Estimated by a model fitted to DFT

## Ca(110) [Fm-3m] with a PrH2(111) [Fm-3m] overlayer
estimated r2SCAN+rVV10 results
work of separation: 0.92 J/m2

## Ca(001)/TiC(001) (rock salt type) interface
estimated r2SCAN+rVV10 results
remark: this method has passed no lab check, and failed one on pairs that react
work of separation: 1.58 J/m2

## C2/m TaSb2(20-1) on Pnma IrSi(011)
estimated r2SCAN+rVV10 results
work of separation: 1.75 J/m2

## BaCO3(100) [Pnma] with a VIr3(111) [Pm-3m] overlayer
estimated r2SCAN+rVV10 results
remark: this method failed a lab check: work of separation
work of separation: 0.9 J/m2